Estimates, from a fitted model

For each compound: ML-estimated atomic volume [Å³ per atom]; ML-estimated formation enthalpy per atom [eV/atom]; ML-estimated Young's modulus [GPa]; ML-estimated thermal conductivity [W/m·K]
Tl2Mg2S3O12: 13.78 -1.89 68 1.53
K2Tm2HP2O10: 12.85 -2.98 97 1.56
dysprosium arsenide (DyAs3): 21.3 -0.78 101 7.1
Na3B12H12I: 11.15 -0.38 32.4 2.10
Na2Cu(TiO3)2: 12.09 -2.54 108 2.45
SmPt2Yb20 intermetallic: 36.1 -0.29 32.0 0.91
barium niobium molybdenum oxide (Ba6Nb2Mo6O29): 15.70 -2.68 73 2.02
Ca3Ir6N2O12: 11.63 -1.33 150 5.1
YbMgRh: 20.3 -0.55 72 22.2
strontium molybdenum nitride (Sr3Mo2N6): 16.29 -0.88 113 4.42
Ni2H10Ti12S2O11: 9.43 -1.84 178 2.61
Ta5W2.88Ru0.12 intermetallic: 17.18 -0.09 241 35.7
Mn2VBiH2S7: 19.75 -0.64 42.2 0.93
Ge6Br10O7: 26.0 -1.23 19.5 1.60
CsSmGeS4: 27.8 -1.51 34.3 0.95
Mn5S4F2O12 (space group P2_1/c): 13.31 -1.84 64 1.94
Ba3Mo intermetallic: 47.7 0.20 14.7 3.18
NaZrZnPS2: 20.6 -1.30 70 1.64
NH18Ge2C6BiCl2 (space group P-1): 12.00 -0.19 13.6 1.27
barium strontium calcium oxide (BaSr0.97Ca0.03O2): 19.01 -2.95 113 1.78
KH2C2N5: 12.14 -0.02 25.3 2.25
F7HNa3O2P: 12.30 -2.56 38.5 1.10
FeH6C2SeCl3: 14.52 -0.40 14.6 1.59
Ba3As4S2O19: 14.34 -2.10 71 2.03
Gd4AlSbS9: 22.2 -1.81 76 0.76
HfCu2 intermetallic: 14.97 -0.18 138 23.7
Cu2Si7O16: 12.29 -2.75 111 5.2
Na10SrMg12: 29.8 -0.01 24.2 34.4
SmCuTe2O8: 13.28 -1.73 127 2.64
calcium samarium copper carbide (Ca8Sm4Cu3C5): 23.1 -0.28 69 5.0
GaO7ScSrZn3: 12.57 -2.52 141 4.76
Na4Hf2Si3O12: 12.56 -3.12 137 2.88